About these data: all values are estimated by a machine-learned model of the named method and are neither calculated nor measured. Some random noise has been added.

In the case of Br at a site normally held by O and a single P atom replacing O on neighbouring sites in Cu2O (Pn-3m), the pair stabilization energy (energy saved by combining two neutral defects into a neutral complex) from ML-HSE06 is 1.4 eV.
Using ML-HSE06, we find that the neutral complex binding energy for Br on the O sublattice and Si on the O sublattice on neighbouring sites in TiO2 (I41/amd) is about 0.09 eV.
The ML-HSE06 data give the defect-defect binding energy for P occupying one O site adjacent to Pt at an interstitial site in bixbyite Y2O3 (remark: all defects neutral) as about 5.2 eV.
For reference, the ML-HSE06 binding energy for Li at a site normally held by Be with Ru at a site normally held by Be as its nearest neighbour in wurtzite BeO (remark: all defects neutral) is 7.18 eV.
The ML-HSE06 association energy (energy released on pairing, with all species neutral) for a defect pair in LaAlO3 (R-3c) with one F atom in an interstitial position next to the P-on-La substitution is 5.3 eV.
ML-HSE06 puts the defect binding energy (pair and separate parts all uncharged, positive means bound) for Ge occupying one In site adjacent to the B_i defect in zinc-blende InP at 1.2 eV.
The pair binding energy (neutral charge states, negative if unbound) that ML-HSE06 assigns to the nearest-neighbour pair of a vacancy on the Ga sublattice and Ag at a site normally held by Ga in InGaZnO4 (P2/m) is 0.9 eV.
